ML-r2SCAN gives intermetallic SrLi7Al5 (space group Imm2) a T_vis of a 10 nm film of 25 %.